{"compound": "a-Si31.4Al5.7Sc1.1O38.9N22.8", "method": "ML-r2SCAN", "remark": "a learned potential made the glass", "predicted energy gap including band tails [eV]": 3.30}
{"compound": "amorphous gallium-tellurium-sulfur (21 at.% Ga, 65 at.% Te and 14 at.% S)", "method": "ML-r2SCAN+D3", "remark": "a learned potential made the glass", "predicted E_g excluding tail states [eV]": 0.99}